crystal, space group, case, method, result
Ca₂SnTe₄, "Pnma, orthorhombic", at 300 K, ML-r2SCAN+rVV10, κ_lat without phonon-isotope scattering 1.43 W/m-K
Zn₃OS₂, "Fdd2, orthorhombic", -, ML-r2SCAN+rVV10, "isotropic average of the lattice thermal conductivity tensor at 300 K without isotopic disorder (phonon Boltzmann equation, r2SCAN meta-GGA) 12.0 W/m-K"
KC2InO4, R-3m, temperature: 300, ML-r²SCAN, "isotropic average of the lattice thermal conductivity tensor at 300 K without isotopic disorder (phonon Boltzmann equation, r2SCAN meta-GGA) 1.21 W/m-K"
Na₂UVAsO₈, "P1̄, triclinic", -, ML-r²SCAN, "isotropic average of the lattice thermal conductivity tensor at 300 K without isotopic disorder (phonon Boltzmann equation, r2SCAN meta-GGA) 1.35 W/m-K"
CuLaGaO₄, "P4₁22, tetragonal", at 300 K, ML-r2SCAN+U, κ_lat without phonon-isotope scattering 3.7 W/m-K
Pu(SbO₄)F, "C2/c, monoclinic", at 300 K, ML-r2SCAN+U, κ_lat without phonon-isotope scattering 5.0 W/m-K
Na₅BS₄, "Cc, monoclinic", -, ML-r2SCAN+rVV10, "isotropic average of the lattice thermal conductivity tensor at 300 K without isotopic disorder (phonon Boltzmann equation, r2SCAN meta-GGA) 0.80 W/m-K"
ZnPSeO₂, "C2/m, monoclinic", at 300 K, ML-r2SCAN+rVV10, κ_lat without phonon-isotope scattering 1.57 W/m-K
CaBiSb₂ClO₅, "P2₁, monoclinic", temperature: 300, ML-r²SCAN, "isotropic average of the lattice thermal conductivity tensor at 300 K without isotopic disorder (phonon Boltzmann equation, r2SCAN meta-GGA) 1.40 W/m-K"
TlCuGe₂Se₂S₃, "P3̄m1, trigonal", temperature: 300, ML-r²SCAN, "isotropic average of the lattice thermal conductivity tensor at 300 K without isotopic disorder (phonon Boltzmann equation, r2SCAN meta-GGA) 0.89 W/m-K"
Ca₃La₄Zn₃Sn₂O₁₄, "P1, triclinic", -, ML-r²SCAN, "isotropic average of the lattice thermal conductivity tensor at 300 K without isotopic disorder (phonon Boltzmann equation, r2SCAN meta-GGA) 1.77 W/m-K"
Cs₄Zn₂SnGeS₈, "F222, orthorhombic", -, ML-r2SCAN+rVV10, "isotropic average of the lattice thermal conductivity tensor at 300 K without isotopic disorder (phonon Boltzmann equation, r2SCAN meta-GGA) 0.66 W/m-K"
Fr₅GeO₂P, "P2₁/c, monoclinic", -, ML-r2SCAN+rVV10, "isotropic average of the lattice thermal conductivity tensor at 300 K without isotopic disorder (phonon Boltzmann equation, r2SCAN meta-GGA) 0.37 W/m-K"
Ca2Ag2C3O9, P212121, at 300 K, ML-r²SCAN, κ_lat without phonon-isotope scattering 0.86 W/m-K
CsCuO, "I4₁/amd, tetragonal", -, ML-r²SCAN, "isotropic average of the lattice thermal conductivity tensor at 300 K without isotopic disorder (phonon Boltzmann equation, r2SCAN meta-GGA) 1.36 W/m-K"
BaAu₂SnTe₄, "I222, orthorhombic", at 300 K, ML-r2SCAN+rVV10, κ_lat without phonon-isotope scattering 0.54 W/m-K